# A fitted model's guesses for possibly hypothetical materials (not first-principles results)

formula & symmetry & system & theory & remark & result \\
\hline
PtIn16Sb15 & I-4m2 & - & ML-r²SCAN & - & ω$_p$ 1.38 eV \\
palladium containing dissolved strontium at 600 kelvin & - & - & ML-r²SCAN & - & ΔG$_{seg}$ (bulk → GB) -1.07 eV \\
ScAl$_3$ on CdSe(0001) & - & - & ML-r²SCAN & - & interface energy -0.30 J/m² \\
yttrium tantalum gallium boride (Y$_2$Ta$_2$GaB) & No. 124 & - & ML-GGA-PBEsol & - & formation energy -0.31 eV atom⁻¹ \\
La$_2$GaSbO$_7$ & No. 74 & - & ML-HSE & - & electronic dielectric constant 4.02 \\
Ag(111) (Fm-3m) on BiCuS$_2$(001) (Pnma) & - & - & ML-r2SCAN+rVV10 with HSE06 band edges & this method failed a lab check & electron Schottky barrier -0.07 eV \\
cesium cadmium tin telluride (Cs$_6$Cd$_6$Sn$_2$Te$_{13}$) & No. 8 & - & ML-r2SCAN+rVV10 & - & shear modulus G 8.1 GPa \\
C$_3$H$_9$BF$_3$P & No. 11 & - & ML-HSE & - & estimated energy band gap 7.92 eV \\
Cd$_4$TiSn$_3$Si$_4$O$_{20}$ & No. 2 & - & ML-PBE0 & - & electronic dielectric constant 3.42 \\
Zn$_8$MoTe$_7$O$_{32}$ & No. 5 & oxygen vacancy migration, ion charge: -2, path: the easiest & ML-r2SCAN on a learned potential's paths & - & diffusion energy barrier 0.98 eV \\
titanium containing dissolved rhodium at 550 kelvin & - & - & ML-r²SCAN & - & ΔG$_{seg}$ (bulk → GB) -0.51 eV \\
glassy Ga$_{31}$Ge$_{35}$Te$_{34}$ & - & - & ML-r2SCAN+rVV10 & a learned potential made the glass & Young's modulus 50.8 GPa \\